Surrogate-model predictions for known or invented materials (not calculations)

Pnma LaYO3 (100)/F-43m GaSb (110) stack; ML-r²SCAN+rVV10 (remark: this method failed a lab check); interface separation energy: 1.09 J m⁻²
R-3m KDyS2(10-11) on P63/mmc PdTe(10-10); ML-r²SCAN+rVV10 (remark: this method failed a lab check); interface separation energy: 0.52 J m⁻²
Ia-3d Y3Al5O12 (110)/Fm-3m PbS (110) stack; ML-r²SCAN+rVV10 (remark: this method failed a lab check); interface separation energy: 1.28 J m⁻²
Fm-3m PbTe (111)/P4mm BaTiO3 (110) stack; ML-r²SCAN+rVV10 (remark: this method failed a lab check); interface separation energy: 0.50 J m⁻²
Fm-3m Ag (111)/F-43m SiC (100) stack; ML-r²SCAN+rVV10 (remark: this method failed a lab check); interface separation energy: 2.73 J m⁻²
I4/mcm Ta2Si (101)/Pm-3m SrTiO3 (100) stack; ML-r²SCAN+rVV10 (remark: this method failed a lab check); interface separation energy: 2.40 J m⁻²
P6_3/mmc WB2 (0001)/Cmc2_1 Cs2S3 (010) stack, coincidence cell 2; ML-r²SCAN+rVV10 (remark: this method failed a lab check); interface separation energy: 1.55 J m⁻²
F-43m LiAlSi(110) on F-43m ScNiSb(110); ML-r²SCAN+rVV10 (remark: this method failed a lab check); interface separation energy: 2.33 J m⁻²
P6_3/mmc MoSe2 (0001)/Pm-3m TaIr3 (110) stack, coincidence cell 2; ML-r²SCAN+rVV10 (remark: this method failed a lab check); interface separation energy: 1.64 J m⁻²
Pm-3m CoAl (100)/Fm-3m KF (100) stack; ML-r²SCAN+rVV10 (remark: this method failed a lab check); interface separation energy: 0.62 J m⁻²
Fm-3m Pt (100)/Cmcm Al2TiO5 (011) stack; ML-r²SCAN+rVV10 (remark: this method failed a lab check); interface separation energy: 1.09 J m⁻²
Fm-3m SrO (100)/I-42d CuAlSe2 (103) stack; ML-r²SCAN+rVV10 (remark: this method failed a lab check); interface separation energy: 0.67 J m⁻²